Surrogate-model predictions

- Pm-3m TbHg(110) on I-42d AgInSe2(101): ML-predicted r²SCAN+rVV10 (remark: this method failed a lab check: work of separation) interface separation energy 1.78 J m⁻²